Estimates, from a fitted model

For each compound: ML-estimated stiffness coefficient C44 [GPa]; ML-estimated θ_D [kelvin]; ML-estimated volume per atom [Å³]; ML-estimated bulk modulus K [GPa]; ML-estimated highest optical phonon frequency [wavenumbers]
LiGdF4, 37 364 12.32 78 464
Cs2Br6Se, 9 125 34.1 14.1 220
Zr3Se2, 40 300 21.3 76 235
Na0.85Sb0.15, 7.0 195 33.7 12.0 182
Lu0.15Tb1.85Sn2O7, 90 502 12.76 197 749
Mn23Al23Cu54, 90 344 13.19 107 289
TiVGe (Im-3m), 100 451 15.16 139 345
Fe3.3Pd0.95Pt0.05 (P63/mmc), 77 346 13.26 141 284
BaCo2O4, 34 342 13.60 98 727
HgCd2S3, 15 193 25.1 58 310
CeIn5Cu, 34 216 23.7 65 183
LuCo2B2C, 60 423 10.46 211 1123
Ba2.85Sn0.15Sc2F12, 25 317 14.75 55 549
Al2.08Pt1.92, 78 340 14.45 196 339
Sc2TeO6, 100 607 11.59 182 781
LiTcO4, 19 304 13.33 28.4 940